Rough figures, taken from calculations and perturbed at random

- hexagonal GaN, Mg on Ga's site next to S on N's site: approximate HSE06 binding energy in the neutral charge state 3.13 eV
- Ge-I, complex of B at a Ge site and a missing Ge atom: approximate HSE06 fixed-charge binding energy for B_Ge(-1) + v_Ge(0) → B_Ge–v_Ge(-1) -0.22 eV
- silicon, N on Si's site next to Se on Si's site: approximate HSE06 pair binding energy for a Fermi level at mid-gap 2.71 eV
- monoclinic ZrO2, complex of a single Ti atom replacing Zr and Ga at a site normally held by Zr at nearest-neighbour separation: approximate HSE06 complex binding energy, Ga_Zr(-1) + Ti_Zr(0) → Ga_Zr–Ti_Zr(-1) 0.33 eV
- hexagonal La2O3, Y on La's site: approximate HSE06 (remark: a level of Y_La(-1) may be missing) CBM-referenced depth of ε(0/-1) 0.47 eV
- Hf0.5Zr0.5O2 in hafnia's polar orthorhombic form, with Hf and Zr in alternate (001) planes, Mg_Hf-Si_Hf complex: approximate HSE06 binding energy (positive if they attract) (Mg_Hf(-2) + Si_Hf(0) → Mg_Hf–Si_Hf(-2)) 0.58 eV
- α-Al2O3 (R-3c), Ti on Al's site: approximate HSE06 thermodynamic 0/-1 level above the valence band 6.16 eV
- BN, F_N bound to a nearest-neighbour N vacancy, q = +3, hexagonal: approximate r2SCAN (remark: r2SCAN's barrier changed by -0.39 eV from the smaller supercell to the larger, so it may not be converged in the cell's size; The guest and the vacancy have formal charges of one sign, so they may repel, and be kept together only by the definition; At the highest saddle the closed shell isn't the lowest electronic state) migration barrier (in all three dimensions) 4.29 eV
- m-HfO2, single In atom replacing Hf adjacent to the S-on-O substitution: approximate HSE06 (remark: In_Hf–S_O(+5) can rearrange into a lower defect; In_Hf–S_O(+5) may not be converged; a level of In_Hf–S_O may be missing) transition level below conduction band (+5/+3) 4.63 eV
- WSe2 (P63/mmc), Ti migration by the interstitial mechanism, bulk 2H, charge +1, unpaired electrons: 3: approximate r2SCAN hopping barrier for long-range diffusion (within the (0 0 1) plane) 1.26 eV
- 4H-SiC, F on interstitial sites carrying total charge -1: approximate r2SCAN migration barrier (within the (0 0 1) plane) 2.42 eV
- diamond (C), Si on the C site beside substitutional Si on the C sublattice: approximate HSE06 charge-conserving binding energy for Si_C(0) + Si_C(0) + 2 e⁻ → Si_C–Si_C(-2) -2.8 eV
- cubic Sc2O3 (Ia-3), single O vacancy immediately neighbouring N substituting for O: approximate HSE06 (remark: N_O–v_O(+6) may not be converged) binding energy (positive if they attract) (Fermi level at the host's own trapped hole's level) -1.73 eV
- β-Si3N4, single H interstitial immediately neighbouring an extra H atom between lattice sites: approximate HSE06 neutral-state association energy 4.29 eV
- wurtzite AlN, Mg in place of one Al atom next to a vacant Al site: approximate HSE06 (remark: Mg_Al–v_Al can rearrange into a lower defect) location of ε(-2/-3) above the valence band edge 3.03 eV
- AlAs (F-43m), Sb in interstitial configuration carrying total charge -1, zinc-blende: approximate HSE06 (remark: In r2SCAN a form with the displaced host atom further from the guest, or the host further rearranged, lies up to 0.6 eV below the lowest compact form) migration energy (in all three dimensions) 0.61 eV
- bixbyite Y2O3, F on O's site next to interstitial H: approximate HSE06 binding energy (positive if they attract) (F_O(+1) + H_i(+1) → F_O–H_i(+2)) -0.27 eV
- Cu2O, 0 state of interstitial Ge atoms, cuprite: approximate r2SCAN (remark: The lowest form's or the saddle's largest moves, in the smaller cell and then in HSE06, add up to over 0.8 Å, so HSE06's value is less sure) rate-limiting migration barrier (in all three dimensions) 0.8 eV
- rutile GeO2, nitrogen replacing an oxygen atom: approximate HSE06 (remark: N_O(+5) can rearrange into a lower defect; N_O(+5) may not be converged; the host may rearrange around N_O(+4); the host may rearrange around N_O(+5)) E(+5/+4) − E_VBM 0.07 eV
- β-Ga2O3 (C2/m), one Zn atom in place of a host Ga atom in the first coordination shell of a vacancy on the Ga sublattice: approximate HSE06 (remark: Zn_Ga–v_Ga(-4) may not be converged; Zn_Ga–v_Ga can rearrange into a lower defect; v_Ga can rearrange into a lower defect) binding energy (attraction positive) for Zn_Ga(-1) + v_Ga(-3) → Zn_Ga–v_Ga(-4) -0.86 eV
- α-quartz SiO2, C on Si's site next to Zr on Si's site: approximate HSE06 binding energy (positive if they attract) (between neutral defects) 1.23 eV
- zinc-blende GaAs, Te substituting for As paired with the Ga vacancy: approximate HSE06 position of the -1/-2 level above the VBM 0.7 eV
- zinc-blende GaSb, nearest-neighbour pair of a single Te atom replacing Sb and a single Sb vacancy: approximate HSE06 (remark: Te_Sb–v_Sb can rearrange into a lower defect; v_Sb(-1) can rearrange into a lower defect; v_Sb can rearrange into a lower defect) complex binding energy, Te_Sb(+1) + v_Sb(-1) + 2 e⁻ → Te_Sb–v_Sb(-2) 0.94 eV
- zircon, ZrSiO4, F replacing an O atom paired with a Si vacancy: approximate HSE06 (remark: F_O–v_Si can rearrange into a lower defect) E_C − ε(0/-3) 3.98 eV
- Si2N2O (Cmc21), N at a site normally held by O as a nearest neighbour of substitutional O on the N site: approximate HSE06 binding energy associated with N_O(0) + O_N(+1) → N_O–O_N(+1) 0.61 eV
- SnO2 (P42/mnm), Br atom at an interstitial site in the -1 charge state, rutile: approximate r2SCAN (remark: In r2SCAN a form with the displaced host atom further from the guest, or the host further rearranged, lies up to 0.5 eV below the lowest compact form) hopping barrier for long-range diffusion (along [0 0 1]) 0.53 eV
- wurtzite ZnO, S_i^0: approximate HSE06 migration barrier (in all three dimensions) 0.81 eV
- Y3Al5O12 (Ia-3d), As interstitial in the +3 charge state, garnet: approximate r2SCAN migration barrier (along [1 1 1]) 0.93 eV